Output of a DFT surrogate for known or invented materials (not calculations):

At the ML-r²SCAN+rVV10 with HSE06 band edges level, Sb_Cs in CsKAgSb in P2_1/m (remark: further charges may be stable) shows a transition level above valence band (+1/0) of 0.43 eV.

At the ML-r2SCAN meta-GGA level, Ni5Pd6Ag in Immm shows a formation energy of 0.04 eV/atom.

According to ML-r²SCAN+rVV10, the (010) face of C16H22STi in P-1 has an ionization potential of 4.24 eV.

According to ML-r²SCAN with HSE06's shift, amorphous Cu55Ba45 oxide (remark: a learned potential made the glass; this method failed a lab check) has an estimated Tauc gap of 3.42 eV.

At the ML-r²SCAN+rVV10 level, Ta2AlC(0001) (P6_3/mmc) on top of NdSe(100) (Fm-3m) (remark: this method failed a lab check) shows a work of separation of 2.14 J/m².

At the ML-r²SCAN with HSE06 band edges level, C_O in LaSb3O9 in Cmcm (remark: further charges may be stable) shows a transition level above valence band (+1/0) of 2.80 eV.

At the ML-r²SCAN+rVV10 level, the (0001) face of ScRh3 in P6_3/mmc shows a work function of 3.92 eV.

At the ML-HSE06+D3 level, Th3HfO8 in Pm-3m shows a formation energy of -3.89 eV/atom.

At the ML-r²SCAN+rVV10 level, the Ni(100)/ML arsenene junction shows a unrelaxed work of separation of 2.05 J/m².

At the ML-DD-RSH-CAM level, V_Se in Cu2MgSiSeS3 in Cm (remark: further charges may be stable) shows a transition level above valence band (0/-1) of 2.60 eV.

At the ML-r2SCAN meta-GGA level, RbSnBr3 in R3c shows an electronic permittivity by r2SCAN of 4.16.

At the ML-r²SCAN+rVV10 level, amorphous W57Zn33Al10 oxide (remark: a learned potential made the glass) shows a density of 5.60 g/cm³.

According to ML-r²SCAN with hybrid band edges, an a-La0.9Ho0.1O1.5 gate dielectric on GaN (remark: a learned potential made the glass; this method failed a lab check; 4f levels left out) has an electron barrier of 1.65 eV.

According to ML-r2SCAN meta-GGA, the PtTa3–a-HfSiO4 interface (remark: a learned potential made the glass) has a unrelaxed work of separation of 2.10 J/m².

At the ML-r²SCAN+rVV10 level, CsTi3BaBi3 in R-3m shows a bulk modulus of 30.6 GPa.

According to ML-HSE06 hybrid DFT, Ba_Ca in Ba3Ca2Si2N6 in C2/c (remark: further charges may be stable) has a transition level above valence band (0/-1) of 2.57 eV.